1. O6 Pd1 Sb1 Sc1 [P312, No. 149]: ML-DFT (r2SCAN) largest longitudinal d 1.6 pC/N